Provenance: each value below was estimated by a machine-learned model emulating the named method, and none was calculated or measured. Some random noise has been added.

Evaluating the dopant segregation energy (best interface site relative to the semiconductor interior, negative if the interface is preferred) for H at an interstitial site at the interface of TiIr on Si(110) (remark: an idealized interface) with surrogate r2SCAN gives about -1.0 eV.
The surrogate r2SCAN data give the dopant segregation energy for the CaGe/Si(110) interface with substitutional B (remark: an idealized interface) as -0.5 eV.
As for Zn on a host lattice site placed at the Cr3Si (A15)-on-Si(110) interface (remark: an idealized interface), the interface segregation energy with surrogate r2SCAN comes out at -1.53 eV.
For a system consisting of the Mo/Ge(110) heterointerface hosting the Sn-on-Ge substitution (remark: an idealized interface), the surrogate r2SCAN bulk-to-interface segregation energy is -0.46 eV.
Our surrogate r2SCAN estimate of the segregation energy (energy change on moving the dopant from inside the semiconductor to its most stable interface site) for an interstitial W atom sitting between the a-Al2Ti2O7 film and the Si(001) surface (remark: an idealized interface; a learned potential made the glass) is 0.03 eV.
The interfacial segregation energy (energy at the preferred interface site, taking the semiconductor interior as zero) that surrogate r2SCAN assigns to Os on Ge(001) with a substitutional Sn atom at the interface (remark: an idealized interface) is -0.4 eV.
Here the bulk-to-interface transfer energy (dopant energy at the best interface site minus that in the semiconductor) for Be on the Si sublattice placed at the Ti2Ga3 (relaxed from COD 1522704)-on-Si(001) interface (remark: an idealized interface) is given by surrogate r2SCAN as -2.1 eV.
With the surrogate r2SCAN functional, the segregation energy per dopant atom for the N-on-Si substitution in the interfacial region of Y5Ge3/Si(001) (remark: an idealized interface) works out to -2.6 eV.
Within the surrogate r2SCAN approximation, the segregation energy (negative when the best interface site is more stable than a site inside the semiconductor) for the Pd interstitial sitting between the TiSi film and the Ge(110) surface (remark: an idealized interface) takes the value -1.4 eV.
Estimated segregation energy (final minus initial energy as the dopant leaves the semiconductor interior for the best interface site) for interstitial Cu at the interface between Be and Ge(110) (remark: an idealized interface) (surrogate r2SCAN): about -1.7 eV.
For an interface between PtSn and Si(111) containing the Al_Si substitutional defect (remark: an idealized interface), the segregation energy per atom (most stable interface position minus a position inside the semiconductor) at the surrogate r2SCAN level of theory is -1.84 eV.
Surrogate r2SCAN solute segregation energy (energy with the dopant at its preferred interface site less that with it in the semiconductor) for Se at a site normally held by Si in the interfacial region of NbAu2/Si(111) (remark: an idealized interface): -1.22 eV.
The surrogate r2SCAN prediction for the segregation energy (dopant energy at the best interface site minus that inside the semiconductor) of the Mg-on-Si substitution at the interface that Si(110) forms with PdSn3 (relaxed from COD 1536193) (remark: an idealized interface) is about -2.89 eV.
Within surrogate r2SCAN, the solute segregation energy (energy with the dopant at its preferred interface site less that with it in the semiconductor) for a single P atom replacing Si at the buried interface of Li-covered Si(001) (remark: an idealized interface) comes to about -1.2 eV.
The value we adopt for the surrogate r2SCAN dopant segregation energy (best interface site relative to the semiconductor interior, negative if the interface is preferred) of the Li interstitial at the interface between Zr3In and Si(001) (remark: an idealized interface) is -0.3 eV.
